Estimated by a model fitted to DFT

With estimated HSE06, we obtain for the F–Al complex (F_i–Al_Hf) in ordered Hf0.5Zr0.5O2 (Pc) (ordered alloy) a binding energy Eb (positive if bound) for Al_Hf′ + F_i′ ⇌ (Al_Hf-F_i)′′ of 0.2 eV.

With surrogate HSE06, we obtain for the vacancy–Lu complex (V_Ge–Lu_Ge) in quartz-type GeO2 (remark: shallow levels aren't counted) a (0/+1) donor level above the valence band of 1.55 eV.